Estimates from a network trained on simulations for known or invented materials (not calculations).

compound	space group	functional	estimated electronic band gap [eV]
SP<sub>2</sub>O<sub>7</sub>	#5	ML-DFT-HSE06	5.96